- tetragonal ZrTiO$_4$ in I4$_1$/amd, palladium at the zirconium position: ML-r2SCAN (remark: further charges may be stable) E(0/-) - E$_{VBM}$ 1.82 eV
- hexagonal Au$_2$Sn$_3$(10-10) in P6$_3$/mmc: ML-r2SCAN r2SCAN E$_{ad}$(CO) -0.28 eV
- Ga5P4 in Cmc21, (010) surface: ML-r2SCAN WF 4.79 eV
- BaZn2Sn3 in P6/mmm: ML-r2SCAN modulus of rigidity 13.2 GPa
- monoclinic AlSb$_2$S$_4$Br in C2/m: ML-r²SCAN+rVV10 m$_h$* 0.83 m_e
- monoclinic Ge$_2$TeS$_6$ in P2$_1$: ML-r²SCAN+rVV10 average LTC at 300 K excluding isotope scattering, from r2SCAN Boltzmann transport calculations 1.36 W/(m K)
- largely disordered WY on amorphous HfO2 with 4.5 O/nm² between them: ML-r2SCAN (remark: a learned potential made the glass; this method failed a lab check) effective metal work function 3.39 eV
- amorphous Hf51Ti27Ge13Cu9 oxide: ML-r²SCAN+rVV10 (remark: a learned potential made the glass) energy of formation -3.21 eV per atom